Estimates for ideal, clean interfaces

ML-predicted r2SCAN+rVV10 predicts that hexagonal niobium gallium carbide (0001) deposited on hexagonal palladium silicide (11-21) has a work of separation of 4.08 J/m².

ML-predicted r2SCAN+rVV10 predicts that hexagonal cobalt (10-11) deposited on cubic iron (100) has a work of separation of 4.62 J/m².

ML-predicted r2SCAN+rVV10 gives silver (111) deposited on niobium monoxide (110) (remark: this method has passed no lab check, and failed one on pairs that react) a work of separation of 2.11 J/m².

ML-predicted r2SCAN+rVV10 predicts that Pm-3m ZrRh3(111) on C2/m Sr2Ru3O10(100) has a work of separation of 2.65 J/m².

ML-predicted r2SCAN+rVV10 gives tetragonal platinum manganese (001) deposited on cubic calcium fluoride (110) (remark: this method failed a lab check: work of separation) a work of separation of 0.87 J/m².

ML-predicted r2SCAN+rVV10 predicts that Fd-3m Ca2Ta2O7(100) on Fm-3m CaO(100) has a work of separation of 0.7 J/m².

ML-predicted r2SCAN+rVV10 predicts that Pbcn V2C(111) on P63/mmc Hf2S(10-12) has a work of separation of 3.98 J/m².

ML-predicted r2SCAN+rVV10 predicts that cubic indium monotelluride (110) deposited on trigonal Ho2O2Se (01-11) (remark: this method failed a lab check: work of separation) has a work of separation of 0.52 J/m².

ML-predicted r2SCAN+rVV10 gives iron (110) deposited on gallium nitride (10−10) (remark: this method failed its lab check) a work of separation of 2.77 J/m².

ML-predicted r2SCAN+rVV10 gives orthorhombic platinum silicide (101) deposited on orthorhombic calcium zirconate (100) (remark: this method failed a lab check: work of separation) a work of separation of 1.37 J/m².

ML-predicted r2SCAN+rVV10 gives monoclinic gallium telluride (20-1) deposited on cubic potassium fluoride (100) a work of separation of 0.17 J/m².

ML-predicted r2SCAN+rVV10 predicts that P21/m Pt6Si5(001) on Fm-3m SnF3(111) (remark: this method failed a lab check: work of separation) has a work of separation of 0.79 J/m².